ML-r2SCAN+rVV10 predicts that TaIrTe4(001) [Pmn2_1]/GaSi2(001) [I4/mmm] (remark: this method failed a lab check) has an ideal work of separation of 0.5 J m-2.
ML-HSE06 gives tetragonal Hg3Nb2O8 in I4_1/a a high-frequency dielectric constant of 5.0.
ML-r2SCAN predicts that the monoclinic Th2C2Te(3 1 -1) surface in C2/c has a DFT-r2SCAN adsorption energy of atomic hydrogen of -0.5 eV.
ML-r2SCAN predicts that SiO2/HfO2 (amorphous, oxide dipole layer with La/Tc = 75/25) (remark: a learned potential made the glass; this method failed a lab check; the HfO2 is largely crystalline) has a ΔV_T of -0.53 V.
ML-r2SCAN predicts that SiO2/HfO2 (amorphous, oxide dipole layer with Zn/W = 75/25) (remark: a learned potential made the glass; this method failed a lab check; the HfO2 is largely crystalline) has a ΔV_T of -0.22 V.
ML-r2SCAN+rVV10 with HSE06 band edges gives CoAl(110) on top of antifluorite-structured Li2O(111) an electron injection barrier of 5.3 eV.
ML-r2SCAN predicts that tetragonal YAgB3 in I4mm has a predicted band gap of 0.0 eV.
ML-r2SCAN with HSE06's shift predicts that amorphous Mg84Ge16 oxide (remark: a learned potential made the glass; this method failed a lab check) has a predicted optical band gap E_g from the Tauc plot of 4.1 eV.
ML-r2SCAN+rVV10 gives SiS2(100) [Ibam]/B6O(01-12) [R-3m] (remark: this method failed a lab check) an ideal work of separation of 0.9 J m-2.
ML-r2SCAN with HSE06 band edges gives Ni on Al's site in PKU-5 (Al4B6O15) (remark: further charges may be stable) a (0/+1) donor level above the valence band of 1.4 eV.
ML-r2SCAN predicts that the orthorhombic VZn2Cr2CuTe6(1 1 0) surface in Immm has a work function Φ of 4.8 eV.
ML-HSE06 predicts that a missing P atom in tetragonal BeZnP4 in P4_3 (remark: further charges may be stable) has a (0/+1) donor level above the valence band of 0.8 eV.